According to ML-HSE06, ordered MnCo3Se0.5S3.5 (P1, #1) has an estimated band gap of 1.3 eV. According to ML-GW (G₀W₀@r²SCAN), Be4P6N12S (I-43m) has an estimated band gap of 7.7 eV. According to ML-HSE06, TcMo20Sc11O48 (F222, #22) has an estimated band gap of 2.1 eV. At the ML-HSE06 level, AcNiPuO6 (P312) shows an estimated band gap of 2.6 eV. At the ML-HSE06 level, InK5Te4 (P2_1/c, #14) shows an estimated band gap of 2.5 eV. According to ML-HSE06, NbYO4 (C2, #5) has an estimated band gap of 5.0 eV. According to ML-GW (G₀W₀@r²SCAN), PtCoLiS4 (Imma, #74) has an estimated band gap of 1.5 eV. At the ML-HSE06 level, Mg4Bi3SbAs4Pt2Au6 (Cmm2) shows an estimated band gap of 0.0 eV. At the ML-HSE06 level, Tl2GeF6 (Fm-3m) shows an estimated band gap of 5.9 eV. At the ML-HSE06 level, Ba24MnZr5S36 (P-3) shows an estimated band gap of 1.2 eV. At the ML-evGW0 level, RuSn15Be8Zn8N32 (P-4, #81) shows an estimated band gap of 1.2 eV. According to ML-PBE0, Ti2Lu2In3LiO12 (Pn-3, #201) has an estimated band gap of 5.2 eV. According to an ML model of an optimally tuned hybrid with spin-orbit coupling, SiAs2Se4 (R-3m, #166) has an estimated band gap of 0.5 eV. According to ML-G0W0 with spin-orbit coupling, NaMgSb (Pbca) has an estimated band gap of 1.8 eV. According to ML-G0W0 with spin-orbit coupling, Cs3MgTl3Se7 (P6322) has an estimated band gap of 1.9 eV. According to ML-HSE06, C11H11Br2NO5 (P-1) has an estimated band gap of 3.5 eV. At the ML-HSE06 level, Rb3InTeI3Br6 (F-43m) shows an estimated band gap of 0.3 eV. At the ML-DD-RSH-CAM with spin-orbit coupling level, HgAs2O6 (C2/m, #12) shows an estimated band gap of 4.0 eV. According to ML-HSE06, SrGeO2 (P4/mmm, #123) has an estimated band gap of 0.3 eV. According to ML-G0W0 with spin-orbit coupling, Rb6Y3Np3PSe13 (P2/m) has an estimated band gap of 1.4 eV. According to ML-HSE06, Mg2BAsSe2 (Cmc2_1, #36) has an estimated band gap of 2.5 eV. At the ML-HSE06 level, MgCoCdF6 (P-31c, #163) shows an estimated band gap of 4.4 eV. According to ML-HSE06, YLi2KCl6 (R3, #146) has an estimated band gap of 6.7 eV. According to ML-HSE06, Ag2SeOF4 (P-1, #2) has an estimated band gap of 4.2 eV.